Al-terminated Ti2AlN(0001) with a Tl(0001) overlayer by ML-r2SCAN+rVV10 (remark: this method failed a lab check) -> adhesion energy W_ad (capped at twice the metal's surface energy) 0.94 J/m²